Estimates, from a fitted model

Each compound, then its ML-estimated elastic constant c12 [GPa]
Fe0.79P0.21 is 138
Tb0.95Sm0.05V6 is 88
Ge0.92Hf0.08S2 is 8.8
Pt0.24Rh0.76 is 205
Ce0.95Gd0.05B6.2 is 16.5
Ni4S3 is 100
NdC0.2475N0.7425 is 77
EuCu is 24.9
F2 (space group #194) is 3.57
Cu0.99Au0.01 is 123
Ni0.88Mn0.12Pt is 166
Mn0.38Ni0.62 is 116
Sn0.12Ge0.88I2 is 11.5
Rh0.94Co0.06O2 is 207
Mn0.72Fe1.68Ga is 106
Mn3Pd2 is 86
Ni3.39Cu0.61 is 144
ZnCl is 18.2
TaC0.837N0.093 is 163